Rough figures, taken from calculations and perturbed at random.

Approximate HSE06 predicts the binding energy E_b (positive = bound) for E_F at the VBM for the nitrogen–silicon complex (NGe–SiGe) in diamond-cubic Ge to be -0.3 eV.
Q: What is the approximate HSE06 binding energy E_b (positive = bound) for E_F at midgap for the aluminum–fluorine complex (AlGa–FN) in wurtzite GaN (P6_3mc)? A: about 0.20 eV.
What does approximate HSE06 give for the binding energy E_b (positive = bound) for E_F at midgap of Al on Ge's site next to P on Ge's site in α-quartz GeO2 (P3121)? about 0.82 eV.
When the vacancy–hydrogen complex (v_{O}–H_{i}) in tetragonal SnO (remark: the atom fills the vacancy) is treated with approximate HSE06, the binding energy E_b (positive = bound) for E_F at midgap is 1.7 eV.
In the approximate HSE06 description of the germanium–phosphorus complex (GeC–PC) in cubic C (Fd-3m), the binding energy E_b (positive = bound) for E_F at midgap is about -2.3 eV.
Checked the approximate PBE0 binding energy E_b (positive = bound) for (Si_{Al}-Ti_{Al})• formed from Si_{Al}• + Ti_{Al}× for the silicon–titanium complex (SiAl–TiAl) in alpha-Al2O3 and got about 0.16 eV.
